Calculated results with some random noise added

According to approximate HSE06, a N atom at an interstitial site next to a N atom at an interstitial site in monoclinic HfO2 [P21/c] (remark: N_i–N_i(+6) may not be converged) has a +6/+4 level, VBM-referenced of 0.17 eV.

At the approximate HSE06 level, a single C atom replacing N paired with H at an interstitial site at nearest-neighbour distance in wurtzite AlN (remark: C_N–H_i(+4) may not be converged) shows a transition level for +4/+1 relative to the VBM of 0.42 eV.

At the approximate HSE06 level, C substituting for O beside a C atom occupying an O site in m-ZrO2 (remark: C_O–C_O(+8) has rearranged away from the named sites; C_O–C_O(+8) may not be converged; C_O–C_O(+6) may not be converged; a level of C_O–C_O may be missing) shows a +8/+6 ionization level above the VBM of 0.96 eV.

At the approximate HSE06 level, a single In atom replacing Ga next to a vacancy on the Ga sublattice in wurtzite GaN (remark: In_Ga–v_Ga can rearrange into a lower defect) shows a ε(-1/-2) above the valence band maximum of 1.76 eV.

According to approximate HSE06, Mg in place of one Al atom paired with a N atom occupying an O site in theta-Al2O3 [C2/m] has a ε(+1/0) above the valence band maximum of 1.6 eV.

According to approximate HSE06, the O monovacancy and a vacancy on the O sublattice side by side in cubic Y2O3 has an energy of the +1/0 transition above the valence band top of 4.19 eV.

At the approximate HSE06 level, the nearest-neighbour pair of Al substituting for La and Zr on the La sublattice in hexagonal La2O3 [P-3m1] (remark: the host may rearrange around Al_La–Zr_La(+2)) shows a position of the +2/+1 level above the VBM of 0.07 eV.

According to approximate HSE06, C on N's site next to N on O's site in Si2N2O [Cmc21] has a transition level above valence band (+2/+1) of 0.17 eV.

According to approximate HSE06, N on O's site next to Y on Ge's site in alpha-quartz GeO2 [P3121] (remark: N_O–Y_Ge can rearrange into a lower defect) has an energy of the 0/-1 transition above the valence band top of 3.09 eV.

At the approximate HSE06 level, a nearest-neighbor pair of chlorine at a carbon site and carbon in place of one silicon atom in 4H-SiC (remark: C_Si–Cl_C can rearrange into a lower defect) shows a +2/+1 charge-state transition energy above the VBM of 2.03 eV.

According to approximate HSE06, Ti replacing a Hf atom beside Al substituting for Zr in Hf0.5Zr0.5O2 in hafnia's polar orthorhombic form, with Hf and Zr in alternate (001) planes has a location of ε(-1/-2) above the valence band edge of 4.04 eV.

At the approximate HSE06 level, Zr substituting for Ga paired with an O interstitial in β-Ga2O3 shows a E(+2/+1) − E_VBM of 0.85 eV.

According to approximate HSE06, N on O's site next to Zr on Sc's site in C-type Sc2O3 has a +1/0 thermodynamic level (from VBM) of 1.74 eV.

According to approximate HSE06, an empty Mo lattice site and the Se_S substitutional defect on neighbouring sites in bulk 2H-MoS2 has a transition level above valence band (0/-1) of 0.36 eV.

According to approximate HSE06, a nearest-neighbor pair of S substituting for O and a Mg atom occupying a Si site in α-quartz SiO2 has a transition level above valence band (-1/-2) of 4.4 eV.

According to approximate HSE06, a vacancy left by a missing Ti atom and an empty O lattice site on neighbouring sites in tetragonal SrTiO3 (remark: sensitive to the host's soft mode; the perfect host can distort, which the reference lacks; the host may rearrange around v_O–v_Ti(+2); a lower state of v_O–v_Ti(+2) may be missing; the host may rearrange around v_O–v_Ti(+1)) has a +2/+1 level, VBM-referenced of 1.25 eV.